Approximate values from a learned model for real and hypothetical materials.

ML-r²SCAN+rVV10 run on Ca4CdCu2Se4S2 (C2) finished: dE_g/dP = 56 meV/GPa
ML-r²SCAN+U run on monoclinic Co2Ni2O5 (P2/c) finished: dE_g/dP = -4 meV/GPa
ML-r²SCAN run on triclinic Br3KMnO9 (P-1) finished: dE_g/dP = -4 meV/GPa
ML-r²SCAN run on orthorhombic As2Be2Mn (Ibam) finished: dE_g/dP = -29 meV/GPa
ML-r²SCAN run on trigonal O14Sr5Te3 (P-3m1) finished: dE_g/dP = 47 meV/GPa
ML-r²SCAN+rVV10 run on triclinic cesium hexachlorotitanate (P-1) finished: dE_g/dP = -44 meV/GPa
ML-r²SCAN+rVV10 run on Ba4TiAs4 (C2/c) finished: dE_g/dP = -26 meV/GPa
ML-r²SCAN run on orthorhombic AgF11W2 (Ibam) finished: dE_g/dP = -111 meV/GPa
ML-r²SCAN+rVV10 run on monoclinic S3Sc (P21/m) finished: dE_g/dP = -37 meV/GPa
ML-r²SCAN+rVV10 run on orthorhombic ordered Sn0.8Ge0.2Se (Pnma) finished: dE_g/dP = -100 meV/GPa
ML-r²SCAN+U run on rhombohedral CrFeMn6O18Te (R3) finished: dE_g/dP = 4 meV/GPa
ML-r²SCAN+U run on monoclinic Bi2FeO6Re (P21/c) finished: dE_g/dP = -6 meV/GPa